A fitted model's guesses for possibly hypothetical materials (not simulated directly)

hexagonal CsCuPoTe₃ (P6₃/m) / ML-r2SCAN+rVV10 / ΔH_f: -0.39 eV per atom